Machine-learning estimates, not calculations

estimated HSE06 predicts that Al on Hf's site next to Re on Hf's site in HfO2 (Pca21) has a pairing energy (> 0 is attractive) for Al(Hf)⁻¹ + Re(Hf)⁻² -> (Al(Hf)–Re(Hf))⁻³ of -0.08 eV.

ML-estimated HSE06 gives F on N's site next to Hf on Ga's site in wurtzite GaN (P63mc) a pairing energy (> 0 is attractive) for F(N)⁺² + Hf(Ga)⁺¹ -> (F(N)–Hf(Ga))⁺³ of -1.07 eV.

estimated HSE06 predicts that a nearest-neighbor K(Si)–V(O) pair in alpha-quartz silicon(IV) oxide has a pairing energy (> 0 is attractive) for K(Si)⁻¹ + V(O)⁺² -> (K(Si)–V(O))⁺¹ of 6.42 eV.

ML-estimated HSE06 predicts that a nearest-neighbor Pt(Si)–O(i) pair in 4H-carborundum has a pairing energy (> 0 is attractive) for Pt(Si)⁺¹ + O(i)⁰ -> (Pt(Si)–O(i))⁺¹ of 1.01 eV.

estimated HSE06 predicts that a nearest-neighbor Si(Ga)–C(i) pair in β-gallium sesquioxide has a pairing energy (> 0 is attractive) for neutral pair from neutral constituents of 0.16 eV.

ML-estimated HSE06 gives a nearest-neighbor Cu(Si)–V(Si) pair in c-elemental silicon a pairing energy (> 0 is attractive) for Fermi level at the valence band maximum of 2.08 eV.